The following values are all machine-learning estimates of the named functional's results, rather than calculations or measurements. Some random noise has been added.

With exchange and correlation described by surrogate r2SCAN, the work of separation for the Au(111)/Re-ended rhenium diboride-type ReB2(0001) interface after the addition of 7.9e14 N atoms per square centimetre (remark: not checked against measurements) is 0.6 J/m2.
The value we adopt for the surrogate HSE06 neutral-pair binding energy (positive when the pair is more stable than its separate neutral parts) of the 1NN complex of one Br atom in place of a host Ge atom with F occupying one Ge site in SiGe (F-43m) is 2.3 eV.
In the case of the Bi_O substitutional defect paired with substitutional W on the Sr site at nearest-neighbour distance in SrTiO3 (remark: all defects neutral), the defect-defect binding energy from surrogate HSE06 is 4.9 eV.
For a substitutional P atom at the AuZn (relaxed from COD 1510322)/Ge(001) interface (remark: an idealized interface), the segregation energy per atom (most stable interface position minus a position inside the semiconductor) at the surrogate r2SCAN level of theory is about -1.0 eV.
The relaxed separation energy per unit area that surrogate r2SCAN assigns to Ni2Si(210) (Co2Si structure) coated with Cu(111), with S at 0.55 monolayer coverage at the boundary (remark: not checked against measurements) is 1.6 J/m2.
The surrogate r2SCAN prediction for the segregation energy (negative when the best interface site is more stable than a site inside the semiconductor) of Be occupying one Si site at the buried interface of Ti-covered SiGe(001) (remark: an idealized interface) is -1.0 eV.
Method: surrogate r2SCAN+rVV10; property: relaxed work of separation (cost per unit area of detaching the film, with the impurity on the more favourable face); structure: AgMg(110)/rutile-type IrO2(100) with S at 0.42 monolayer coverage between film and substrate (remark: this method has passed no lab check, and failed one on pairs that react); value: 2.4 J/m2.
